amorphous Al79As21 oxynitride with 11% N
functional: ML-hybrid DFT (HSE06)
remark: a learned potential made the glass
estimated band gap Eg including band-tail states: 4.22 eV

Ge9As51Se40 glass
functional: ML-r2SCAN+D3
remark: a learned potential made the glass
estimated bandgap without tail states: 1.54 eV

amorphous Y56Si35Sc9 oxynitride with 5% N
functional: ML-DFT (r2SCAN)
remark: a learned potential made the glass
estimated band gap Eg including band-tail states: 4.04 eV

amorphous Si72Al28 oxynitride with 32% N
functional: ML-hybrid DFT (HSE06)
remark: a learned potential made the glass
estimated band gap Eg including band-tail states: 4.72 eV

Ge9Si6As37Se18S30 glass
functional: ML-hybrid DFT (HSE06)
remark: a learned potential made the glass
estimated bandgap without tail states: 2.35 eV

amorphous As24Ge21Si10S45
functional: ML-hybrid DFT (HSE06)
remark: a learned potential made the glass
estimated bandgap without tail states: 2.29 eV

Ge34Sb36Se30 glass
functional: ML-r2SCAN+D3
remark: a learned potential made the glass
estimated bandgap without tail states: 1.09 eV

amorphous Al57La40Si3 oxide
functional: ML-DFT (r2SCAN)
remark: a learned potential made the glass
estimated band gap Eg including band-tail states: 4.13 eV

Si36S64 glass
functional: ML-hybrid DFT (HSE06)
remark: a learned potential made the glass
estimated bandgap without tail states: 3.72 eV

Ga13Sc10Ge21Te56 glass
functional: ML-hybrid DFT (HSE06)
remark: a learned potential made the glass
estimated bandgap without tail states: 1.57 eV

amorphous Ga6Si5Te78S11
functional: ML-hybrid DFT (HSE06)
remark: a learned potential made the glass
estimated bandgap without tail states: 1.29 eV

amorphous Si54Ta46 oxynitride with 11% N
functional: ML-hybrid DFT (HSE06)
remark: a learned potential made the glass
estimated band gap Eg including band-tail states: 3.98 eV

Ge24Te18S58 glass
functional: ML-hybrid DFT (HSE06)
remark: a learned potential made the glass
estimated bandgap without tail states: 2.38 eV

Si0.94Sc0.06O1.199N0.514 glass
functional: ML-hybrid DFT (HSE06)
remark: a learned potential made the glass
estimated band gap Eg including band-tail states: 4.40 eV

amorphous Te21Sb27S52
functional: ML-r2SCAN+D3
remark: a learned potential made the glass
estimated bandgap without tail states: 1.29 eV

43.6Al2O3·30La2O3·18.2SiO2·8.2Ta2O5 glass
functional: ML-hybrid DFT (HSE06)
remark: a learned potential made the glass
estimated band gap Eg including band-tail states: 5.40 eV

70.1SiO2·29.9La2O3 glass
functional: ML-DFT (r2SCAN)
remark: a learned potential made the glass
estimated band gap Eg including band-tail states: 4.56 eV

amorphous Si12Se75S13
functional: ML-r2SCAN+D3
remark: a learned potential made the glass
estimated bandgap without tail states: 1.82 eV

Ga6Ge24Te23Se47 glass
functional: ML-r2SCAN+D3
remark: a learned potential made the glass
estimated bandgap without tail states: 1.31 eV

amorphous Al42Ta35Si23 oxide
functional: ML-DFT (r2SCAN)
remark: a learned potential made the glass
estimated band gap Eg including band-tail states: 3.78 eV

Si0.8Mg0.2O1.354N0.297 glass
functional: ML-DFT (r2SCAN)
remark: a learned potential made the glass
estimated band gap Eg including band-tail states: 3.76 eV

Mg0.52Ga0.25Sc0.23O0.769N0.314 glass
functional: ML-hybrid DFT (HSE06)
remark: a learned potential made the glass
estimated band gap Eg including band-tail states: 3.36 eV

amorphous Sc21S20Se59
functional: ML-hybrid DFT (HSE06)
remark: a learned potential made the glass
estimated bandgap without tail states: 2.17 eV

amorphous Ge32Si24Te44
functional: ML-r2SCAN+D3
remark: a learned potential made the glass
estimated bandgap without tail states: 1.11 eV

Sb22Se78 glass
functional: ML-r2SCAN+D3
remark: a learned potential made the glass
estimated bandgap without tail states: 1.01 eV

Al0.69Si0.22Sr0.09O1.237N0.218 glass
functional: ML-hybrid DFT (HSE06)
remark: a learned potential made the glass
estimated band gap Eg including band-tail states: 4.41 eV

Si0.48Sc0.34Y0.18O1.119N0.414 glass
functional: ML-hybrid DFT (HSE06)
remark: a learned potential made the glass
estimated band gap Eg including band-tail states: 4.34 eV

Si0.85Al0.15O1.424N0.334 glass
functional: ML-DFT (r2SCAN)
remark: a learned potential made the glass
estimated band gap Eg including band-tail states: 4.11 eV

amorphous Sc44Mg35Si21 oxide
functional: ML-DFT (r2SCAN)
remark: a learned potential made the glass
estimated band gap Eg including band-tail states: 4.14 eV

Y0.6Al0.4O1.072N0.285 glass
functional: ML-DFT (r2SCAN)
remark: a learned potential made the glass
estimated band gap Eg including band-tail states: 3.10 eV

Si13As23Te40Se24 glass
functional: ML-hybrid DFT (HSE06)
remark: a learned potential made the glass
estimated bandgap without tail states: 1.76 eV

amorphous Si71Se29 oxide
functional: ML-DFT (r2SCAN)
remark: a learned potential made the glass
estimated band gap Eg including band-tail states: 4.05 eV